Machine-learning estimates, not calculations

| formula | functional | work of separation per unit area [J/m2] |
|---|---|---|
| rhombohedral Ba2BiSbO6 (10-11) on top of cubic CsAu (110) | ML-predicted r²SCAN+rVV10 | 0.68 |